Surrogate-model predictions

At the ML-predicted r2SCAN+rVV10 level, YAlO3(010) with a CoAl(110) overlayer (remark: this method failed a lab check: a work of adhesion's change between two substrates) shows a separation work of 1.96 J/m2. According to ML-predicted r2SCAN+rVV10, a Hf5Ge3(10-10)/Mo2B(001) stack has an ideal work of separation (W_sep) of 4.66 J/m2. According to ML-predicted r2SCAN+rVV10, a hexagonal YSi2(10-11)/Au(111) stack has an ideal work of separation (W_sep) of 2.11 J/m2. At the ML-predicted r2SCAN+rVV10 level, a Pt2Ge3(001)/RbAu(110) stack (remark: this method failed a lab check: work of separation) shows an ideal work of separation (W_sep) of 1.09 J/m2. At the ML-predicted r2SCAN+rVV10 level, a Pt(100)/Ni3C(10-14) stack shows an ideal work of separation (W_sep) of 4.39 J/m2. According to ML-predicted r2SCAN+rVV10, Ni(001) on Mo2N(100) (anti-anatase structure) (remark: this method has passed no lab check, and failed one on pairs that react) has a separation work of 3.86 J/m2. At the ML-predicted r2SCAN+rVV10 level, Pm-3m HoRh(111) on I4/mcm CuAl2(110) shows an ideal work of separation (W_sep) of 3.87 J/m2. At the ML-predicted r2SCAN+rVV10 level, a TaNi2(001)/ScAl3(110) stack shows an ideal work of separation (W_sep) of 3.9 J/m2.